Surrogate-model predictions

We ran ML-predicted r2SCAN+rVV10 on TiB (210) on top of BaAl<sub>2</sub>Te<sub>4</sub> (100) (remark: this method failed a lab check: work of separation) and found that its work of separation is 1.1 J/m2.

We ran ML-predicted r2SCAN+rVV10 on Ti<sub>2</sub>GaN (0001) on top of CaMg<sub>2</sub>N<sub>2</sub> (0001) (remark: this method failed a lab check: work of separation) and found that its work of separation is 1.3 J/m2.

When AlSb (110) on top of InAs (100) is calculated with ML-predicted r2SCAN+rVV10, the work of separation is 0.9 J/m2.

When Hf<sub>2</sub>Te (001) on top of Sm (0001) is calculated with ML-predicted r2SCAN+rVV10, the work of separation is 1.8 J/m2.